compound; space group; system; method; remark; result
ZrGa; I41/amd; Ga migration by the vacancy mechanism, path: the easiest; ML-r²SCAN on a learned potential's paths; -; migration barrier 0.87 eV
a-Hf0.8Ho0.2O1.9 on a GaN substrate; -; -; ML-r²SCAN with hybrid band edges; "a learned potential made the glass; this method failed a lab check; 4f levels left out"; electron barrier 1.82 eV
Li6P4S9; P1; -; ML-DFT-r2SCAN; -; predicted band gap 2.67 eV
Cr2ScRbO8; P-3m1, #164; -; ML-DFT-r2SCAN; -; mean lattice thermal conductivity with one isotope of each element at 300 K by the Boltzmann equation in r2SCAN 1.39 W/(m K)